Machine-learning estimates for real and hypothetical materials (not simulated directly)

ML-r2SCAN+rVV10 gives the gallium tin telluride Ga₄SnTe₇ (space group #31) an electron effective mass m* of 0.51 m0.